{"compound": "AlLa8Zn2", "space_group": "C2/m", "system": "(001) face", "method": "ML-r2SCAN", "surface formation energy [J/m2]": 0.82}
{"compound": "CuO3W", "space_group": "C2/m", "system": "(001) face, from the bulk band edges", "method": "ML-HSE06", "VBM depth below vacuum [eV]": 5.71}